Output of a DFT surrogate for possibly hypothetical materials (not simulated directly).

With ML-r2SCAN meta-GGA, we obtain for NaGd(BH4)4 (C222_1, orthorhombic) an effective mass of holes of 3.9 m0.
With ML-r²SCAN+rVV10, we obtain for a pyrite-type PdSb2(100)/orthorhombic InPO4(001) stack (remark: this method failed a lab check) an interfacial work of separation of 1.01 J/m2.
Calculations on MgTiF6 (R-3) (at 300 K) with ML-r2SCAN meta-GGA yield an isotope-pure lattice thermal conductivity (LTC) of 4.6 W/m-K.
Calculations on RuZn3 on GaAs(110) with ML-r²SCAN with HSE06 band edges (remark: this method failed a lab check) yield an n-SBH of 0.62 eV.